Li2PbTeO6 [Pnn2] / ML-DFT (r2SCAN) / isochoric specific heat capacity (298 K) 0.428 J/(g K)
K2Na2CeS4 [C2/m] / ML-r2SCAN with spin–orbit coupling / valence-band spin-splitting coefficient α 0.0000 eV Å
Sc4InHfN2 [P-6m2] / ML-DFT (r2SCAN) / localized surface plasmon resonance quality factor −ε_1/ε_2 at 633 nm 0.02
BaBi5 [Immm] / ML-DFT (r2SCAN) / interband contribution to ε_2 at 0.5 eV 89
Nb2Se3S [P-6m2] / ML-r2SCAN+rVV10 / interconnect figure of merit ρλ 55.8 ×10⁻¹⁶ Ω m²
BaPd(SeO3)2 [C2/c], at 300 kelvin / ML-DFT (r2SCAN) / lattice thermal conductivity κ_L for 100 nm grains 1.30 W m⁻¹ K⁻¹
Rb2LiAsO4 [Cmc21] / ML-r2SCAN shifted to the HSE06 gap / n_c(589 nm) 1.62
Ca2LaSbO6 [Pc] / ML-DFT (r2SCAN) / highest longitudinal piezoelectric charge constant d 3.4 pC/N
BaIn2Sb2 [C2/c] / ML-DFT (r2SCAN) / ω_p,min 0.38 eV
Y4Ta12Ga3AgRh3 [C2/m] / ML-DFT (r2SCAN) / interband contribution to ε_2 at 1 eV 42.0
NbRh6Zn2 [P1] / ML-DFT (r2SCAN) / formation energy E_f calculated with spin–orbit coupling (SOC) -0.35 eV per atom
MoSiSe3 [R-3], at 300 K / ML-r2SCAN+rVV10 / κ_L along c 1.93 W m⁻¹ K⁻¹
Ba3La3YTe8 [R-3m] / ML-r2SCAN+rVV10 / width of the photon-energy range with hyperbolic dispersion 0.000 eV
Sn2AlRu5Ga2 [P4/mbm] / ML-DFT (r2SCAN) / T_Debye 413 K
Rb2Pt3Se4 [Fmmm] / ML-r2SCAN+rVV10 / vibrational free energy at 100 K 14.1 meV atom⁻¹
AgIn3Sb2S2 [P-4m2], at 300 kelvin / ML-r2SCAN+rVV10 / frequency ω at which the normalized cumulative κ_L reaches 50% 35.2 cm^-1
Nb3SiC [Cmcm] / ML-DFT (r2SCAN) / Debye temperature from the mean phonon frequency 578 K
In3Ag2Ni4 [Amm2] / ML-DFT (r2SCAN) / absorption cross section per particle volume (C_abs/V) for a small sphere immersed in water, 400 to 700 nm 19.5 μm²/μm³
Pt(111)/Li3PO4(010) (lithiophosphate type) interface / ML-r2SCAN+rVV10 (remark: this method failed a lab check) / angle of contact 131 deg
Ba4SrCaRu2 [Fm-3m] / ML-DFT (r2SCAN) / Pugh ratio (K/G) 2.21
BiTeI [P4/nmm] / ML-r2SCAN shifted to the HSE06 gap with spin–orbit coupling / absorption threshold for vertical transitions at α = 1 μm⁻¹ 0.90 eV
La2Ga4O9 [Pbam], (012) slab, from the bulk band edges / ML-hybrid DFT (HSE06) / conduction band minimum below the vacuum level 2.24 eV
Sr2CaZrS5 [Cmc21] / ML-DFT (r2SCAN) / total infrared intensity 4939 km/mol
Ag2HF [R-3m] / ML-DFT (r2SCAN) / r2SCAN-calculated gap in the absence of spin-orbit effects 0.45 eV
MgSc6Ga2Cu2Pd [R-3m] / ML-DFT (r2SCAN) / interband contribution to ε_2 at 2 eV 16.0
Mg14Ga2Sb7Au20 [P-31m] / ML-DFT (r2SCAN) / ρ 10.2 g/cc
CrFe11Co3Pt5 [P4/mmm] / ML-DFT (r2SCAN) / smallest eigenvalue of the unscreened plasma frequency tensor 4.29 eV
Ta4SnNb [P4/mmm] / ML-DFT (r2SCAN) / Pugh ratio (K/G) 2.68
Ca4P2S [Pbcn], at 300 K / ML-r2SCAN+rVV10 / thermal-conductivity-weighted median phonon group velocity 2.92 km s⁻¹
Ti3Mn3PGa2 [P-62m] / ML-DFT (r2SCAN) / interband contribution to ε_2 at 1.5 eV 27.9
AmIrH9 [P63/mmc] / ML-DFT (r2SCAN) / energy offset of the next same-spin conduction band 0.39 eV
Tl2Nb6CrCl18 [R-3] / ML-r2SCAN+U / vibrational free energy at 298 K -20 meV atom⁻¹